Estimates, from a fitted model

Columns: ML-estimated elastic constant C12 [GPa]; ML-estimated Young's modulus [GPa]; ML-estimated formation enthalpy [eV/atom]; ML-estimated melting point T_m [K]; ML-estimated atomic volume [Å³]
Zr0.66V0.34, 76, 63, -0.04, 1600, 20.0
V6Ga6Ho, 95, 200, -0.37, 1600, 15.33
Fe3TeO6, 79, 120, -1.50, 1400, 12.33
PbDyNaF8, 23.6, 53, -3.01, 880, 14.19
Mg2PCl, 34.1, 77, -1.38, 1400, 20.5
Al0.64In0.16Co6.32W0.88, 166, 250, -0.07, 1500, 11.71
MoC0.637Rh0.273, 202, 360, -0.16, 2200, 11.76
GdNa, 16.8, 22, 0.07, 900, 35.9
Ti2Dy2S7, 53, 100, -1.85, 1500, 19.82
CuMg0.8As0.2O3, 90, 160, -1.61, 1400, 10.68
Ga41Pd8, 36.5, 110, -0.28, 610, 17.27
P6322 ErH3, 32.8, 140, -0.61, 1400, 9.31
Fe0.12Pt0.88, 213, 220, -0.11, 1800, 14.73
TiK3F7, 18.9, 39, -3.35, 880, 16.35
CdClF, 40.5, 52, -1.89, 1000, 17.98
Mg2N, 58, 110, -0.71, 1500, 14.32
ScSF, 54, 110, -3.09, 1800, 17.34
Co3Cu3Fe4Sn5, 96, 140, -0.02, 1100, 15.00
Ni0.7Au0.3, 146, 160, 0.01, 1400, 12.80
Cr1.6Mn0.4O3, 157, 240, -2.33, 2200, 9.91
IrHg3CdNd4, 52, 73, -0.59, 1300, 25.4
Fe2.82Nb0.18Si, 138, 240, -0.28, 1700, 11.63
Mn3Al2Ge3O12, 119, 210, -2.44, 1800, 10.37
Al18Mg3Cl2, 44.9, 80, -0.24, 960, 18.62